ML estimates for real and hypothetical materials:

| Formula | Space group | Theory | Result |
|---|---|---|---|
| CaNi6Sn6 | Immm | ML-r²SCAN | plasma frequency 3.3 eV |
| ScV3W3 | R-3m | ML-r2SCAN, from the Fermi surface | mean free-carrier plasma frequency ω_pl 3.2 eV |
| GaLa2Pd5 | I4mm | ML-r²SCAN | plasma frequency 2.8 eV |
| CuSb3V2 | P-4m2 | ML-r²SCAN | plasma frequency 2.4 eV |
| Cu3NiTe4 | P21/m | ML-r²SCAN | plasma frequency 3.6 eV |
| Pt3Ti | Pm-3m | ML-r2SCAN, from the Fermi surface | mean free-carrier plasma frequency ω_pl 2.4 eV |
| Ti3Mn2Al15Ru15 | P-6m2 | ML-r²SCAN | plasma frequency 2.6 eV |
| LaTmAl2Zn3Pd4 | Cm | ML-r²SCAN | plasma frequency 4.3 eV |
| Sr2In4Ga4CuNi | I4mm | ML-r²SCAN | plasma frequency 5.1 eV |
| Ca2CoGa | R3m | ML-r2SCAN+rVV10 | plasma frequency 2.8 eV |
| BCa2Pd6 | P312 | ML-r²SCAN | plasma frequency 3.6 eV |
| C2NdSc2 | C2/m | ML-r²SCAN | plasma frequency 1.9 eV |
| CrRh6Ti | P4/mmm | ML-r²SCAN | plasma frequency 4.9 eV |
| Al4CaV2 | I4/mmm | ML-r²SCAN | plasma frequency 2.3 eV |
| CaHf2ZrN4 | P63/mmc | ML-r²SCAN | plasma frequency 3.7 eV |
| FeIrRuTi | F-43m | ML-r²SCAN | plasma frequency 3.1 eV |
| ZrSc3Ga2 | P-3m1 | ML-r²SCAN | plasma frequency 2.6 eV |
| MnScPd2As2 | P63/mmc | ML-r²SCAN | plasma frequency 3.3 eV |
| NiTe2Ti3Zr3 | P-62m | ML-r²SCAN | plasma frequency 2.4 eV |
| BaSr8 | P-3m1 | ML-r²SCAN | plasma frequency 2.0 eV |
| Ag10Ga3Mg2Zn6 | R-3m | ML-r²SCAN | plasma frequency 6.9 eV |
| Ni9V2W | P4/mmm | ML-r²SCAN | plasma frequency 2.8 eV |
| AuCu3-type Tl3U | - | ML-r²SCAN | plasma frequency 4.6 eV |
| Ga4IrMg2NiRu2 | P-4m2 | ML-r²SCAN | plasma frequency 4.4 eV |
| O3RaTa | R-3m | ML-r²SCAN | plasma frequency 3.3 eV |
| PdPt5Y4 | C2/m | ML-r²SCAN | plasma frequency 3.4 eV |
| YAgAu | P-62m | ML-r²SCAN | plasma frequency 3.9 eV |
| Ag10Au9Ge2InTe6 | I4/mmm | ML-r²SCAN | plasma frequency 3.3 eV |
| ZnGe2As3Rh3 | P21/c | ML-r²SCAN | plasma frequency 2.9 eV |
| CaRu3 | Cmmm | ML-r²SCAN | plasma frequency 5.1 eV |
| LaAu3Zn5 | P63/mmc | ML-r²SCAN | plasma frequency 4.8 eV |
| RhIn2Zn3Ga3 | P-62m | ML-r²SCAN | plasma frequency 5.9 eV |